GaTiTaO6 (P-1); ML-HSE06 hybrid DFT; predicted band gap with SOC 4.39 eV
Cs6Cd6Te11 (P1); ML-r2SCAN+rVV10; predicted band gap with SOC 1.28 eV
PtPdGa$_2$ScYCa$_2$ (P4/nmm); ML-r2SCAN meta-GGA; predicted band gap with SOC 0.00 eV
SnGa$_2$S (I-42d); ML-r2SCANh; predicted band gap with SOC 1.03 eV
In$_{12}$Ru$_3$Ni (P4/mmm); ML-r2SCAN meta-GGA; predicted band gap with SOC 0.00 eV
Ga$_2$SeS$_2$ (Immm); ML-HSE06 hybrid DFT; predicted band gap with SOC 2.02 eV
AuFr$_2$Br$_7$ (I4/mmm); ML-r2SCAN+rVV10; predicted band gap with SOC 1.23 eV
SnHg$_2$S$_4$ (P-3); ML-HSE06 hybrid DFT; predicted band gap with SOC 1.79 eV